Properties predicted by machine learning for real and hypothetical materials.

KHgIO₆ (P312, no. 149) / ML-r2SCAN meta-GGA / polaron binding energy for holes: 275 meV
InSi₃N₅ (P2₁2₁2₁, no. 19) / ML-r2SCAN meta-GGA / polaron binding energy for holes: 235 meV
Ca₂TiSnO₆ (Fm3̄m, no. 225) / ML-r2SCAN meta-GGA / polaron binding energy for holes: 276 meV
ordered Al₀.₅Sc₀.₅N (R3̄m, no. 166) / ML-r2SCAN meta-GGA / polaron binding energy for holes: 95 meV
SrAuSeO6 (P312) / ML-r2SCAN meta-GGA / polaron binding energy for holes: 180 meV
Ca4AsNO (I4mm) / ML-r2SCAN meta-GGA / polaron binding energy for holes: 84 meV
BaPtTeO₆ (P312, no. 149) / ML-r2SCAN meta-GGA / polaron binding energy for holes: 227 meV
AgY₅S₈ (F4̄3m, no. 216) / ML-r²SCAN+rVV10 and r²SCAN / polaron binding energy for holes: 104 meV
AgPb₂Br₅ (C2/c, no. 15) / ML-r²SCAN+rVV10 and r²SCAN / polaron binding energy for holes: 73 meV
KTbCr2O8 (P212121) / ML-r2SCAN meta-GGA / polaron binding energy for holes: 352 meV
Ca₄AsSbS (I4mm, no. 107) / ML-r2SCAN meta-GGA / polaron binding energy for holes: 41 meV
Sr₃Se₂S (P3̄m1, no. 164) / ML-r²SCAN+rVV10 and r²SCAN / polaron binding energy for holes: 65 meV
C₆H₃OP (Pnma, no. 62) / ML-r²SCAN+rVV10 and r²SCAN / polaron binding energy for holes: 89 meV
CaB2O4 (Pnma) / ML-r2SCAN meta-GGA / polaron binding energy for holes: 437 meV
SrSnAs₂ (C2/c, no. 15) / ML-r²SCAN+rVV10 and r²SCAN / polaron binding energy for holes: 14 meV
SiAsSe3 (R-3) / ML-r²SCAN+rVV10 and r²SCAN / polaron binding energy for holes: 26 meV
AgYZnSe3 (Cmcm) / ML-r²SCAN+rVV10 and r²SCAN / polaron binding energy for holes: 32 meV
FrMgH₃ (R3̄m, no. 166) / ML-r2SCAN meta-GGA / polaron binding energy for holes: 243 meV
NaCaN (Pnma, no. 62) / ML-r2SCAN meta-GGA / polaron binding energy for holes: 197 meV
ordered MgSi₀.₅Ge₀.₅Sb₂ (P1̄, no. 2) / ML-r2SCAN meta-GGA / polaron binding energy for holes: 4 meV
Ag₃P₁₁ (Cm, no. 8) / ML-r2SCAN meta-GGA / polaron binding energy for holes: 1.5 meV
Cd₂Co₄H₂C₄O₁₁ (I4₁/a, no. 88) / ML-r2SCAN meta-GGA / polaron binding energy for holes: 274 meV
ZnAs₂ (zinc diarsenide) (C2/c, no. 15) / ML-r2SCAN meta-GGA / polaron binding energy for holes: 2.3 meV
Zr₂TiCu₄Sb₄ (I4̄2m, no. 121) / ML-r2SCAN meta-GGA / polaron binding energy for holes: 4 meV
SrMg₂Ga₂N₄ (Cm, no. 8) / ML-r2SCAN meta-GGA / polaron binding energy for holes: 152 meV
CaLi₂Se₂ (Pnma, no. 62) / ML-r2SCAN meta-GGA / polaron binding energy for holes: 86 meV
AgInGa₄Te₈ (C2, no. 5) / ML-r²SCAN+rVV10 and r²SCAN / polaron binding energy for holes: 8 meV
K₃RhO₄ (P1̄, no. 2) / ML-r2SCAN meta-GGA / polaron binding energy for holes: 277 meV
Nd3Si2Se8I (C2/c) / ML-r2SCAN meta-GGA / polaron binding energy for holes: 43 meV
RbYGeS4 (P21) / ML-r²SCAN+rVV10 and r²SCAN / polaron binding energy for holes: 88 meV
RbCuTiSe₃ (P1̄, no. 2) / ML-r2SCAN meta-GGA / polaron binding energy for holes: 41 meV
ThNCl (thorium nitride chloride) (Cm, no. 8) / ML-r²SCAN+rVV10 and r²SCAN / polaron binding energy for holes: 166 meV